Machine-learning estimates, not calculations

Pm-3m Ti3AlN(110) covered by P6_3/mmc Hf3Al3C5(0001) was studied in surrogate r2SCAN+rVV10, where its separation work equals 3.51 J/m². Within surrogate r2SCAN+rVV10, Pm-3m ScPt(110) covered by Fm-3m Cu(111) is found to have a separation work of 2.86 J/m². Within surrogate r2SCAN+rVV10, P-3m1 Ti2O(10-10) on P41212 SiO2(001) (remark: this method failed a lab check: work of separation) is found to have a separation work of 3.49 J/m². Within surrogate r2SCAN+rVV10, Fm-3m Rh2P(100) on Fm-3m CoSi2(111) is found to have a separation work of 4.64 J/m².